crystal, space group, case, method, result
monoclinic K2MgAs2O7, C2/c, 300 K, ML-r2SCAN, lattice thermal conductivity without isotope scattering 1.49 W m-1 K-1
triclinic Ti8Po7TeO32, P-1, temperature: 300, ML-r2SCAN, "average lattice thermal conductivity κL at 300 K without isotope scattering (Boltzmann transport equation, r2SCAN) 1.91 W m-1 K-1"
monoclinic AgMg2InS4, Cm, temperature: 300, ML-r2SCAN+rVV10, "average lattice thermal conductivity κL at 300 K without isotope scattering (Boltzmann transport equation, r2SCAN) 1.72 W m-1 K-1"
orthorhombic Na3Lu(CO3)3, Ama2, 300 K, ML-r2SCAN, lattice thermal conductivity without isotope scattering 0.97 W m-1 K-1